Estimates, from a fitted model

Table. ML-estimated bulk modulus B [GPa].
CrSiS3 [R-3] 42
AuBi 67
NbP4O8 23
Pt0.35Rh0.65 270
RhGdO3 190
K2Ho2B2WO10 100
Pr0.95Sr0.05 28
CuGeZn 100
ditungsten nitride 380
LaAs12Rh4 130
rubidium strontium fluoride 43
Ir0.21Rh0.79 280
Ni2Co2V2O9 [Pbcn] 130
Pt2Ni 250
ScMo21S9 180
Na4Ge23 58